Estimated by a model fitted to DFT

Formula; Functional; Remark; Interfacial work of separation [J m⁻²]
orthorhombic CrB(010)/trigonal CaSb2O6(10-12) stack; ML-r2SCAN+rVV10; this method failed a lab check: work of separation; 2.6
I4/mmm In(001) on P63/mcm Y5Si3(10-10); ML-r2SCAN+rVV10; -; 2.2
tetragonal ZrH2(112)/cubic Mg2Sn(111) stack; ML-r2SCAN+rVV10; this method failed a lab check: work of separation; 1.5
Fm-3m Th(111) on I-42m Cu2ZnSiTe4(001); ML-r2SCAN+rVV10; this method failed a lab check: work of separation; 1.6
α-Al(100)/tetragonal Zr5Te4(110) stack; ML-r2SCAN+rVV10; -; 1.1
cubic Rb2PtCl6(100)/hexagonal perovskite Ba5Nb4O15(0001) stack; ML-r2SCAN+rVV10; -; 0.3
hcp Os(0001)/rhombohedral KYS2(0001) stack; ML-r2SCAN+rVV10; this method failed a lab check: work of separation; 0.4
Cmce Ga(111) on Pnma YCuS2(001); ML-r2SCAN+rVV10; this method failed a lab check: work of separation; 0.7
tetragonal Ta2Se(001)/B2 HoRh(111) stack; ML-r2SCAN+rVV10; -; 1.4
cubic BeS(110)/rhombohedral Th3N4(0001) stack; ML-r2SCAN+rVV10; -; 1.2
CuAu(101)/LaScO3(010) interface; ML-r2SCAN+rVV10; this method failed a lab check: a work of adhesion's change between two substrates; 1.2
cubic MgAg(110)/hexagonal Hf(10-10) stack; ML-r2SCAN+rVV10; -; 2.5
Ce(001)/Ta2C(0001) interface; ML-r2SCAN+rVV10; this method has passed no lab check, and failed one on pairs that react; 3.5
trigonal PtSe2(0001)/hexagonal Sc5Ge3(0001) stack; ML-r2SCAN+rVV10; -; 2.3
cubic LaS(100)/tetragonal AgInS2(110) stack; ML-r2SCAN+rVV10; this method failed a lab check: work of separation; 1.4
K(110) on CaO(001) (rock salt structure); ML-r2SCAN+rVV10; this method failed a lab check: a work of adhesion's change between two substrates; 0.3
F-43m ScPtSb(100) on P212121 BeO2H2(001); ML-r2SCAN+rVV10; -; 0.9
monoclinic NbAs2(001)/tetragonal Ca2ZnN2(001) stack; ML-r2SCAN+rVV10; this method failed a lab check: work of separation; 1.5
I-42d CuGaSe2(110) on Cmc21 ZrGeTe4(010); ML-r2SCAN+rVV10; -; 0.3
TiN(001)/ReB2(10−10) interface; ML-r2SCAN+rVV10; this method has passed no lab check, and failed one on pairs that react; 2.5
pyrochlore Lu2Sn2O7(110)/orthorhombic BaZnF4(010) stack; ML-r2SCAN+rVV10; -; 0.8
Pt(111)/NiSi(111) interface; ML-r2SCAN+rVV10; this method has passed no lab check, and failed one on pairs that react; 4.1